ML-DFT (r2SCAN) predicts that a pair of Au_Y and Y_Au antisite defects in YAu2 (P63/mmc) (charge: 0) has an energy required to interchange two atoms on nearby lattice sites of 2.42 eV.

ML-DFT (r2SCAN) predicts that a pair of In_Zr and Zr_In antisite defects in In5ZrN6 (C2/m) (charge: 0) has an energy required to interchange two atoms on nearby lattice sites of -0.61 eV.

ML-DFT (r2SCAN) predicts that Ru and Sb on each other's sites in RuSb2 (Pnnm) (charge: 0) has an energy required to interchange two atoms on nearby lattice sites of 4.96 eV.

ML-DFT (r2SCAN) gives Sr and Si on each other's sites in Sr2Si (I4/mcm) (charge: 0) an energy required to interchange two atoms on nearby lattice sites of 4.27 eV.

ML-DFT (r2SCAN) predicts that a pair of Pt_Pd and Pd_Pt antisite defects in Pd7PtAg4 (P-1) (charge: 0) has an energy required to interchange two atoms on nearby lattice sites of -0.09 eV.

ML-r2SCAN+rVV10 gives Ge and Cd on each other's sites in CdGeBiTe (R3m) (charge: 0) an energy required to interchange two atoms on nearby lattice sites of 0.36 eV.

ML-DFT (r2SCAN) predicts that a pair of Rh_Pt and Pt_Rh antisite defects in Mg2RhPt (Fm-3m) (charge: 0) has an energy required to interchange two atoms on nearby lattice sites of 0.21 eV.

ML-DFT (r2SCAN) gives Mg and Ti on each other's sites in Mg2TiO4 (Pnma) (charge: 0) an energy required to interchange two atoms on nearby lattice sites of 2.30 eV.

ML-DFT (r2SCAN) gives a pair of Ge_Bi and Bi_Ge antisite defects in GeBi3 (P-4m2) (charge: 0) an energy required to interchange two atoms on nearby lattice sites of 0.13 eV.

ML-DFT (r2SCAN) predicts that Ir and Sn on each other's sites in IrSn (P213) (charge: 0) has an energy required to interchange two atoms on nearby lattice sites of 3.02 eV.

ML-DFT (r2SCAN) predicts that Cd and Rh on each other's sites in Cd3NiTeRh3O10 (Cmcm) (charge: 0) has an energy required to interchange two atoms on nearby lattice sites of 1.72 eV.

ML-DFT (r2SCAN) gives Mn and Hf on each other's sites in La2MnHfS6 (P21/c) (charge: 0) an energy required to interchange two atoms on nearby lattice sites of 0.70 eV.